Estimates, from a fitted model

For each compound: ML-estimated volume per atom [Å³ per atom]; ML-estimated bulk modulus [gigapascals]; ML-estimated shear modulus [gigapascals]; ML-estimated Debye θ [K]
LaBPO, 16.8 90 46 361
Mn3Si2H12Cs7O4, 19.3 19 11 190
CsK2LaAs2O8, 17.2 48 25 307
Ba2ZrCoO6, 13.6 140 78 449
BaTb2MnS5, 23 63 34 264
Fe3Sb2, 16.6 70 39 275
MnCdWF10, 14.1 38 18 251
ZrBr4, 33 11 6.2 127
Rb3Ti2I9, 41 12 6.0 109
NdTiSe, 22 77 38 261
GdCPt2, 15.8 170 59 246
AsZn2, 19.2 63 26 257
Si2AgSbBr2N2F6, 19.7 17 8 179
Na6Si2Te7, 32 19 7.9 155
ZnGe3O7, 12.1 120 43 435
H8MnNb4S4Sb2, 14.2 54 31 278
La0.6Sr0.4MnO3, 11.7 150 80 483
Eu5GeBr6O4, 24 39 20 202
K2HfSi2O7, 13.9 80 47 473
Sr7Ga13, 26 45 31 274
Ba2Te5TmY, 36 36 21 182
MgAg2SnSe4 [I-4], 27 44 13 178
Ba2AgWO6, 14.4 120 42 286
FeH4SeNO4F, 10.3 37 17 336
Ca3La3Nd5O15, 15.3 120 59 398
RbNaZn2O3, 14.7 71 30 345
Ta4Ag2Hg6Se17, 26 33 15 148
K2MgH2C4O8, 12.1 34 19 382
Zn3TeSrO7, 12.8 110 44 383
K4Na9InGe2P8, 25 28 16 291
YbAl3N4O12 [R32], 12.7 56 26 387
AlH6ClS4, 16.6 11 6.1 236